In place of calculations or measurements, all entries below give a machine-learned model's estimate of what the named method would yield. Some random noise has been added.

The predicted interstitial trapping energy (energy before capture minus energy after, neutral charge states throughout) for one copper atom in an interstitial position added to a cluster of one Mg substituted next to a vacancy in diamond cubic silicon, using ML-predicted HSE06 hybrid DFT, is about 2.6 eV.
For the binding energy of the added interstitial for one vanadium atom in an interstitial position attached to a complex of one vacancy and three Bi on adjoining lattice sites in silicon-I (remark: all defects neutral), the ML-predicted HSE06 hybrid DFT value is 1.1 eV.
With ML-predicted HSE06 hybrid DFT, the binding energy (positive if they attract) (between neutral defects) for interstitial Mn next to interstitial S in diamond-cubic Ge (Fd-3m) is 1.6 eV.
ML-predicted HSE06 hybrid DFT | the (Ni_Ge + Zn_i) complex in germanium | binding energy (positive if they attract) (between neutral defects) | 2.1 eV
For the nitrogen interstitial bound to a vacancy with four Se on neighbouring lattice sites in α-Ge (remark: all defects neutral), the ML-predicted HSE06 hybrid DFT interstitial-to-cluster binding energy is 1.23 eV.
ML-predicted HSE06 hybrid DFT predicts the pair binding energy (energy released on pairing) for neutral pair from neutral constituents for a substitutional yttrium impurity complexed with a substitutional bromine impurity in α-Ge to be 2.89 eV.
Within ML-predicted HSE06 hybrid DFT, the binding energy Eb (neutral pair from neutral constituents, positive = bound) for a Ti–Br defect pair (Ti_Si–Br_Si) in Si-I comes to 1.7 eV.
For a system consisting of the defect in elemental silicon (Si) made by adding the vanadium interstitial to a complex of one vacancy and three Bi on adjoining lattice sites, the ML-predicted HSE06 hybrid DFT incremental binding energy (separate cluster and interstitial minus the combined complex, all neutral) is 1.6 eV.
The value we adopt for the ML-predicted HSE06 hybrid DFT trapping energy (energy released when the neutral cluster binds one more neutral interstitial) of a complex of one vacancy and one Ga on adjoining lattice sites in diamond cubic Si (Fd-3m) with a single niobium interstitial attached is about 2.54 eV.
The ML-predicted HSE06 hybrid DFT number for the E_bind (neutral defects, > 0 is attractive) of As on Ge's site next to interstitial Co in diamond-cubic Ge (Fd-3m) is about 0.26 eV.
For the dopant-decorated vacancy InAsV in diamond cubic Si (Fd-3m), the total binding energy (fully separated minus clustered, neutral charge states throughout) expected from ML-predicted HSE06 hybrid DFT is 3.48 eV.
The ML-predicted HSE06 hybrid DFT functional places the interstitial trapping energy for diamond cubic silicon containing interstitial tantalum attached to a cluster of three Bi substituted next to a vacancy (remark: all defects neutral) at 1.5 eV.
With exchange and correlation described by ML-predicted HSE06 hybrid DFT, the complex binding energy (neutral pair from neutral constituents, energy cost of separating the pair) for an interstitial sodium atom complexed with bismuth at a substitutional site in α-Ge is 0.19 eV.
For a system consisting of a Na interstitial defect paired with a Mn interstitial defect in zinc blende Si0.5Ge0.5 (ordered alloy), the ML-predicted HSE06 hybrid DFT pair binding energy for neutral pair from neutral constituents (isolated defects minus complex) is about 1.10 eV.
We consider Ni on Si's site next to Pt on Si's site in zinc-blende SiGe (F-43m, an ordered alloy), for which the ML-predicted HSE06 hybrid DFT pairing energy for neutral pair from neutral constituents (positive means attraction) is about 0.3 eV.
Result for a complex of Ta on a lattice site and a C interstitial (Ta_Ge–Cᵢ) in α-Ge, ML-predicted HSE06 hybrid DFT level, binding energy (positive if they attract) (between neutral defects): 2.82 eV.
In the ML-predicted HSE06 hybrid DFT description of the Te2Sn2V complex in diamond cubic Si (Fd-3m, No. 227), the total binding energy (energy released on assembling the neutral cluster from isolated neutral defects) is 6.9 eV.
Checked the ML-predicted HSE06 hybrid DFT cluster binding energy (isolated neutral vacancy and dopants minus the neutral cluster) for a single Se2BiV defect in diamond cubic elemental silicon (#227) and got 7.5 eV.
